ML estimates:

Task: estimate the ML-r²SCAN+rVV10 with HSE06 band edges result for AgMg(110) on top of ZnAl2O4(001).
Answer: electron barrier 1.72 eV

Q: What does ML-r²SCAN+rVV10 with HSE06 band edges give for Ni(001) on top of NaTaO3(010)?
A: The electron barrier is 0.43 eV.